Predictions of a model fitted to DFT for real and hypothetical materials:

two-layer SiP₂S₆ slab | ML-r2SCAN+rVV10 (remark: this method failed a lab check) | work of separation 0.259 J/m²
SnMnNiF₆ (P-31c, No. 163) | ML-r2SCAN+U and HSE06 | electronic permittivity 2.70
amorphous Fe41Zr32Y18B9 oxide | ML-r2SCAN with HSE06's shift (remark: a learned potential made the glass; this method failed a lab check) | predicted Tauc gap 4.32 eV
glassy Ge–Si–Te–Se (29 at.% Ge, 10 at.% Si, 34 at.% Te and 27 at.% Se) | ML-r2SCAN with HSE06's shift (remark: a learned potential made the glass; this method failed a lab check) | predicted Tauc gap 0.83 eV
glassy Hf-La-O-N (cation ratio Hf:La = 95:5, N/(N+O) = 0.42) | ML-r2SCAN (remark: a learned potential made the glass) | static dielectric constant 24.4
TiGaZnN₃ (P2₁, No. 4) | ML-r2SCAN | mean lattice thermal conductivity with one isotope of each element at 300 K by the Boltzmann equation in r2SCAN 37 W/(m K)
hexagonal Mg₃BN₃, lithium incorporated on the magnesium sublattice (LiMg) | ML-HSE06 (remark: further charges may be stable) | transition level above valence band (0/-1) 0.75 eV
Ru₃CoFeInLa₂ (P-62m, No. 189) | ML-r2SCAN | shear modulus 33.1 GPa
Ag₅LaTe₄(100) surface (Immm, No. 71) | ML-r2SCAN+rVV10 | ionization potential 5.01 eV
RuAl(110) on Si2N2O(110) (sinoite structure) | ML-r2SCAN+rVV10 (remark: this method failed a lab check) | work of separation 2.11 J/m²
Si0.21875Ge0.71875Sn0.0625/Si0.5Ge0.5 on Ge(110) | ML-HSE06 with spin–orbit coupling (remark: this method failed a lab check) | hole barrier from the first layer into the second 0.24 eV
interface of LaAl₀.₇₅Sc₀.₂₅O₃ with LaAlO₃, coherently strained to (001)-oriented GdScO₃ | an ML model of a dielectric-dependent hybrid with spin–orbit coupling (remark: this method failed a lab check) | hole barrier from the first layer into the second -0.06 eV
InCsAs₄ (C2/c, No. 15) | ML-r2SCAN+rVV10 | formation energy -0.37 eV/atom
GaZn₂CuTe₄(102) surface (I-42m, No. 121) | ML-r2SCAN | surface energy 0.37 J/m2
Au₇Tl₇Zr₂O₁₇ (P-42₁m, No. 113) | ML-r2SCAN (remark: without LO-TO splitting) | highest zone-center phonon 765 cm-1
film of Ir₃Zn on Al₂O₃, with 4.5 interfacial O atoms per nm² | ML-r2SCAN (remark: a learned potential made the glass; this method failed a lab check) | effective work function 5.55 eV
PbAu₅K₃ (Imma, No. 74) | ML-r2SCAN | resistivity at 300 K 59 μΩ cm
film of PdSn on c-BN(001) | ML-r2SCAN with HSE06 band edges (remark: this method failed a lab check) | electron barrier 3.27 eV
ordered Mg₀.₅Zn₀.₅Al₂(150) surface (Cmcm, No. 63) | ML-r2SCAN | work function 4.02 eV
TiCuSrS₃ (Cmcm, No. 63) | ML-r2SCAN | electron effective mass 1.47 m_e
GaYbO₃ (Pnma, No. 62) | ML-r2SCAN | bulk modulus 208 GPa
Pm-3m MgAg(100) on Pna21 CdP2(100) | ML-r2SCAN+rVV10 (remark: this method failed a lab check) | work of separation 1.12 J/m²
FeV2O5 (Pmmn) | ML-HSE06 | electronic permittivity 5.73
AuGa₂CuZn₂Ti₃ (Amm2, No. 38) | ML-r2SCAN | plasma frequency 1.93 eV
tetragonal CuAlS₂(110) deposited on cubic RuSi(110), fit 2 | ML-r2SCAN+rVV10 with HSE06 band edges | valence offset (film less substrate) -1.09 eV
LuLiRb₂Cl₆ (Fm-3m, No. 225) | ML-r2SCAN+rVV10 | hole mass 1.79 m_e
Fm-3m KI(100) on P42/nmc ZrO2(001) | ML-r2SCAN+rVV10 (remark: this method failed a lab check) | work of separation 0.35 J/m²
Pd₃Mg₉Sr (R32, No. 155) | ML-r2SCAN | shear modulus 21.1 GPa
1L InSe on a PdTe₂ electrode | ML-r2SCAN+rVV10 | unrelaxed work of separation 0.28 J/m²
gurimite (V₂Ba₃O₈), potassium incorporated on the barium sublattice (K_Ba) | ML-r2SCAN with HSE06 band edges (remark: further charges may be stable) | transition level above valence band (+1/0) 0.69 eV
TiRbNaS₃ (P-1, No. 2) | ML-r2SCAN | hole mass 1.82 m_e
interface of In₀.₃₇₅Al₀.₆₂₅P₀.₉₃₇₅Sb₀.₀₆₂₅ with ZnSeTe (Te content 62.5%), coherently strained to (110)-oriented AlSb | ML-HSE06 with spin–orbit coupling (remark: this method failed a lab check) | electron barrier from the first layer into the second 0.39 eV